Wherever a method is named below, the value is a machine-learned estimate of what it would give, not a calculation or measurement. Some random noise has been added.

Density functional theory with surrogate HSE06 puts the pairing energy (isolated neutral defects minus neutral pair, positive if bound) for the nearest-neighbour pair of one C atom in place of a host O atom and an extra Ti atom between lattice sites in θ-Al2O3 at about 6.56 eV.
Surrogate HSE06 predicts the defect-defect binding energy for Bi occupying one O site paired with substitutional Br on the O site at nearest-neighbour distance in HfO2 (P21/c) (remark: all defects neutral) to be 2.8 eV.
The surrogate HSE06 value of the neutral-pair binding energy (positive when the pair is more stable than its separate neutral parts) for substitutional vanadium on the Si site next to substitutional Cd on the Si site in β-Si3N4 is 4.84 eV.
In the surrogate HSE06 description of a single N atom replacing O next to Zr at an interstitial site in β-Ga2O3, the pair binding strength (energy by which the neutral pair lies below its separate neutral constituents) is 3.6 eV.
Note on the first-neighbour pair formed by the H_O substitutional defect and S at a site normally held by O in rutile SnO2 (remark: all defects neutral): binding energy with surrogate HSE06 is 0.31 eV.
The surrogate HSE06 functional places the pairwise binding energy for the first-neighbour pair formed by one Mo atom in an interstitial position and S at a site normally held by C in 3C-SiC (remark: all defects neutral) at 0.88 eV.
What does surrogate HSE06 give for the defect-defect binding energy of a defect pair in Si2N2O (Cmc21) with substitutional Ta on the Si site next to Co at an interstitial site (remark: all defects neutral)? about 1.3 eV.
Question: For a complex of substitutional Se on the O site and a vacancy left by a missing O atom at nearest-neighbour separation in fluorite CeO2, what is the complex binding energy (sum of the two neutral formation energies minus that of the neutral pair) in surrogate HSE06? Answer: 0.6 eV.
With exchange and correlation described by surrogate HSE06, the pair dissociation energy (energy needed to split the neutral pair into isolated neutral defects) for Cl at a site normally held by O next to Ti at a site normally held by Cu in Cu2O (Pn-3m) is about 0.5 eV.
For the Cr_i defect next to the Bi-on-O substitution in ZrSiO4 (I41/amd), surrogate HSE06 gives the neutral complex binding energy as 3.2 eV.
The neutral-pair binding energy that surrogate HSE06 assigns to an extra Na atom between lattice sites and the Ca-on-Si substitution side by side in orthorhombic Si2N2O is 5.9 eV.
Surrogate HSE06 puts the defect binding energy (pair and separate parts all uncharged, positive means bound) for a complex of a vacant Cd site and substitutional O on the Te site at nearest-neighbour separation in CdTe (F-43m) at -0.2 eV.
For an adsorbed C atom next to a single Nb atom replacing W in monolayer WSe2, surrogate HSE06 gives the binding energy (drop in energy from two distant neutral defects to one neutral pair) as 1.7 eV.
In surrogate HSE06, the neutral-pair binding energy (positive when the pair is more stable than its separate neutral parts) associated with substitutional Bi on the Se site immediately neighbouring the Au-on-Mo substitution in monolayer MoSe2 is 1.33 eV.
